Values estimated by a neural network (not first-principles results):

With ML-r2SCAN, we obtain for CsPtVTe3 in C2/m a Young's modulus of 23 GPa.